Estimates, from a fitted model

Columns: ML-estimated mean atomic volume [Å³]; ML-estimated heat of formation [eV/atom]
SnBCl3O: 23, -1.4
GaPtHf: 17.0, -1.0
CoNd3PCl3O7: 15.5, -3.0
MgNb3S10: 20, -1.0
BaSrNa2P2O9: 13.3, -2.9
KBeSb: 28, -0.32
ZnH6C2SeNF (P2_1/c): 10.9, -0.46
Ta0.95Nb0.05AlO4: 11.1, -3.3